Ba1 Eu1 I2 N2 in No. 99 by ML-r2SCAN+rVV10 shifted to the HSE06 gap -> direct absorption edge (α = 10 μm⁻¹) 2.99 eV
Sc5Mg2CuIr2 in P4/mbm by ML-r²SCAN -> L* (CIELAB colour) 77.6
Bi2 La4 P1 Se1 in No. 10 by ML-r2SCAN+rVV10 -> average interband contribution to Im(ε) in the 800–2500 nm range 3.5
GdPt2Ga in Pnma by ML-r²SCAN -> bulk/shear modulus ratio 3.51